Approximate values: calculated results with some random noise added.

The short answer is that the approximate r2SCAN meta-GGA E_m (3D, upper bound) for Ar migration by the interstitial mechanism in SnO (P4/nmm, tetragonal, charge 0) (remark: The lowest form's or the saddle's largest moves, in the smaller cell and then in HSE06, add up to over 0.8 Å, so HSE06's value is less sure) is about 0.89 eV.
Result for migration of the P interstitial in rutile titania (charge state +5) (remark: In r2SCAN a form with the displaced host atom further from the guest, or the host further rearranged, lies up to 0.5 eV below the lowest compact form), approximate r2SCAN meta-GGA level, E_m (3D, upper bound): about 2.6 eV.
Approximate r2SCAN meta-GGA puts the E_m (3D, upper bound) for migration of the S interstitial in rhombohedral yttrium oxide fluoride (charge state +2) (remark: In r2SCAN a form with the displaced host atom further from the guest, or the host further rearranged, lies up to 0.6 eV below the lowest compact form; In r2SCAN the search met a form with two or more host atoms on other elements' sites, 2.3 eV under the path's top) at 3.37 eV.
Our approximate r2SCAN meta-GGA estimate of the E_m (3D, upper bound) for migration of the Si(Zn)–Va(Zn) pair in wurtzite zinc(II) oxide (charge state 0) is about 2.7 eV.
Modelling Br migration by the interstitial mechanism in ZrSiO4 (I41/amd, zircon-type, charge -1) (remark: In r2SCAN a form with the displaced host atom further from the guest, or the host further rearranged, lies up to 1.1 eV below the lowest compact form) with approximate r2SCAN meta-GGA, one finds that the E_m (3D, upper bound) is about 1.0 eV.
Evaluating the upper-bound migration energy E_m parallel to the (2 0 1̄) plane for migration of the P interstitial in θ-aluminium oxide (charge state -1) (remark: The lowest form's or the saddle's largest moves, in the smaller cell and then in HSE06, add up to over 0.8 Å, so HSE06's value is less sure) with approximate r2SCAN meta-GGA gives 3.6 eV.
The approximate r2SCAN meta-GGA E_m (3D, upper bound) for S migration by the interstitial mechanism in MgO (Fm-3m, rock-salt, charge +2) is about 0.61 eV.
Approximate r2SCAN meta-GGA E_m (3D, upper bound) for migration of the H interstitial in θ-aluminium oxide (charge state +1): 1.2 eV.
Within the approximate r2SCAN meta-GGA approximation, the E_m (3D, upper bound) for migration of the Si interstitial in bulk 2H-molybdenum(IV) sulfide (charge state 0) takes the value 2.87 eV.
The predicted E_m (3D, upper bound) for migration of the Au(Ni)–Va(Ni) pair in orthorhombic nickel monosilicide, using approximate r2SCAN meta-GGA, is 2.81 eV.
The approximate r2SCAN meta-GGA result for the E_m (3D, upper bound) of migration of the Si interstitial in corundum aluminium oxide (charge state 0) is 2.3 eV.
Within the approximate r2SCAN meta-GGA approximation, the E_m (3D, upper bound) for Ti migration by the interstitial mechanism in YOF (R-3m, rhombohedral, charge +4) (remark: r2SCAN's barrier changed by +0.55 eV from the smaller supercell to the larger, so it may not be converged in the cell's size; In r2SCAN a form with the displaced host atom further from the guest, or the host further rearranged, lies up to 0.8 eV below the lowest compact form; In r2SCAN the search met a form with two or more host atoms on other elements' sites, 3.5 eV under the path's top; The r2SCAN search in 96 sites also met a path whose top is at only about 2.0 eV) takes the value 4.9 eV.
Approximate r2SCAN meta-GGA puts the E_m (3D, upper bound) for migration of the O interstitial in hcp cobalt metal at 0.70 eV.
In approximate r2SCAN meta-GGA, the E_m (3D, upper bound) associated with Zn migration by the vacancy mechanism in BeO (P63mc, wurtzite, on Be's site, paired with a vacancy of Be, charge -2) is about 1.85 eV.
When migration of the Fe interstitial in bulk 2H-molybdenum(IV) sulfide (charge state 0, unpaired electrons: 2) (remark: By the program's test, r2SCAN's top is a crossing of two electronic states, and not a smooth saddle; In r2SCAN, at the highest saddle, 1.0 electrons are in levels that lie above the host's conduction edge or under 0.15 eV below it, so they may be the host's, and the defect may not hold this charge there) is treated with approximate r2SCAN meta-GGA, the E_m (3D, upper bound) is 3.43 eV.
For reference, the approximate r2SCAN meta-GGA E_m (3D, upper bound) for migration of the Mg(Al)–Va(Al) pair in wurtzite aluminium nitride (charge state -4) (remark: The guest and the vacancy have formal charges of one sign, so they may repel, and be kept together only by the definition) is about 2.42 eV.
The approximate r2SCAN meta-GGA data give the E_m (3D, upper bound) for Nb migration by the vacancy mechanism in GeO2 (P42/mnm, rutile, on Ge's site, paired with a vacancy of Ge, charge -3) as about 4.33 eV.
